Estimates for ideal, clean interfaces

Co2Al9(001)/Nb(110) junction by surrogate r²SCAN+rVV10 -> W_sep 3.94 J/m²